Learned estimates of DFT results for possibly hypothetical materials

[ML-r2SCAN+U] O4 Pt1 V1 (Imma, orthorhombic) (remark: without LO-TO splitting): highest zone-center phonon frequency = 775 cm⁻¹
[ML-PBEsol+U] LuMoO3 (Pnma) (remark: without LO-TO splitting): highest zone-center phonon frequency = 674 cm⁻¹
[ML-r2SCAN meta-GGA] CuAlTeS (Cc) (remark: without LO-TO splitting): highest zone-center phonon frequency = 408 cm⁻¹
[ML-r2SCAN+U] Cr1 Ga1 Ir1 O6 (P2_1, monoclinic) (remark: without LO-TO splitting): highest zone-center phonon frequency = 756 cm⁻¹
[ML-r2SCANh] As1 Na6 O8 V1 (P1, triclinic) (remark: without LO-TO splitting): highest zone-center phonon frequency = 879 cm⁻¹
[ML-r2SCAN+rVV10] Ba4 Bi3 Cs1 O1 (I4/mcm, tetragonal) (remark: without LO-TO splitting): highest zone-center phonon frequency = 290 cm⁻¹
[ML-r2SCAN meta-GGA] Na2Nb3O5Cl7 (C2/c) (remark: without LO-TO splitting): highest zone-center phonon frequency = 898 cm⁻¹
[ML-r2SCAN+rVV10] Rb3 Se6 Sr2 U1 (C2/m, monoclinic) (remark: without LO-TO splitting): highest zone-center phonon frequency = 191 cm⁻¹
[ML-r2SCAN meta-GGA] LiGaS2 (lithium gallium disulfide) (I-42d, tetragonal) (remark: without LO-TO splitting): highest zone-center phonon frequency = 398 cm⁻¹
[ML-r2SCAN meta-GGA] Bi2 Hg1 Te4 (R-3m, rhombohedral) (remark: without LO-TO splitting): highest zone-center phonon frequency = 140 cm⁻¹
[ML-r2SCANh] Bi2 O6 Zn1 Zr1 (Pc, monoclinic) (remark: without LO-TO splitting): highest zone-center phonon frequency = 681 cm⁻¹
[ML-r2SCAN meta-GGA] Ca5 Mo2 N7 (P-1, triclinic) (remark: without LO-TO splitting): highest zone-center phonon frequency = 912 cm⁻¹